- In0.5Ga0.5As/In0.125Al0.875As on GaSb(001): ML-HSE06+SOC (remark: this method failed a lab check) band offset VBM(first layer) − VBM(second layer) 0.31 eV
- Ba2Cu2ZrS5 (barium copper zirconium sulfide) in C2/c: ML-r2SCAN and r2SCAN+rVV10 ε(0) 26.5
- CoSc2O4 in Fd-3m: ML-PBEsol+U (remark: without LO-TO splitting) maximum zone-center phonon frequency (no LO-TO splitting) 630 1/cm
- Cs (110) [Im-3m] on a K2Pt (110) [Fm-3m] substrate: ML-r2SCAN+rVV10 (remark: this method failed a lab check) W_sep 0.35 J/m2
- intermetallic CaMg14Pd in P-6m2: ML-r²SCAN plasma frequency ω_p 4.89 eV
- Sc8C4S2IBr in Pmm2, (111) surface plane: ML-r²SCAN WF 3.17 eV
- Ba2SrWO6 (barium strontium tungsten oxide) in R-3, niobium substitutional on tungsten, Δμ at the growth limit of lowest defect ΔH_f: ML-r2SCAN with HSE06 band edges (remark: further charges may be stable) formation energy with the Fermi level at midgap 0.27 eV
- Zn (10-10)–1L PtSe2 interface: ML-r2SCAN+rVV10 unrelaxed work of adhesion 0.50 J/m2
- Bi24Ta2S41 (bismuth tantalum sulfide) in P222, (021) surface plane: ML-r²SCAN surface energy 0.29 J/m2
- Ru2OsGe (ruthenium osmium germanide) in Fm-3m, (110) surface plane: ML-r2SCAN+rVV10 WF 4.94 eV
- CuAlS2 (110) [I-42d] deposited on SnO2 (100) [P4_2/mnm], fit 2: ML-r2SCAN+rVV10 with HSE06 band edges band offset VBM(film) − VBM(substrate) 2.59 eV
- Ge-Se-Si glass (40 at.% Se and 14 at.% Si, balance Ge): ML-r2SCAN+D3 (remark: a learned potential made the glass) formation energy -0.08 eV per atom
- AlB12C2 in I4_1, (120) surface plane: ML-RPBE C adsorption energy (RPBE) 1.97 eV
- In0.125Al0.875As0.875P0.125/AlSb0.5P0.5 heterojunction grown on GaAs(001): ML-HSE06+SOC (remark: this method failed a lab check) band offset VBM(first layer) − VBM(second layer) -0.60 eV
- Pt2B (0001) [P6_3/mmc]/YScO3 (100) [Pnma] interface: ML-r2SCAN+rVV10 with HSE06 band edges (remark: this method failed a lab check) Schottky barrier to the conduction band 3.07 eV
- Zn7Cu8Ge in I-43d: ML-r²SCAN estimated electronic band gap 0.00 eV
- BaTiO3/Pb0.5Ba0.5ZrO3 heterojunction grown on SrTiO3(001): an ML model of a dielectric-dependent hybrid+SOC (remark: this method failed a lab check) band offset VBM(first layer) − VBM(second layer) -0.42 eV
- Zr2SeS3 in C2/m, indium substitutional on zirconium: ML-HSE06 (remark: further charges may be stable) (-1/0) CTL above the VBM 0.16 eV
- Ga5Mg2Si2BAs10 in I-4: ML-r²SCAN K_0 72 GPa
- amorphous Ge42Ta23Si21Te14 oxide: ML-r2SCAN+rVV10 (remark: a learned potential made the glass) mass density ρ_m 4.68 g/cm³
- Ga2AlS4 (gallium aluminum sulfide) in R-3m: ML-r²SCAN high-frequency relative permittivity 5.64
- Al0.4375In0.5625P/Sn0.0625Ge0.9375 heterojunction grown on Ge(110): ML-HSE06+SOC (remark: this method failed a lab check) band offset VBM(first layer) − VBM(second layer) -1.39 eV
- Ca4GeP4 in P1: ML-r2SCAN+rVV10 hole effective mass 0.91 m₀
- weberite-type TaY3O7 in C222_1, calcium substitutional on yttrium, Δμ at the growth limit of lowest defect ΔH_f: ML-r2SCAN with HSE06 band edges (remark: further charges may be stable) formation energy with the Fermi level at midgap -0.27 eV